According to ML-r²SCAN with HSE06 band edges, Pt_H in monoclinic C₂₀H₁₄OS (space group P2₁/m) (remark: further charges may be stable) has a (0/−) acceptor level above the valence band of 2.13 eV.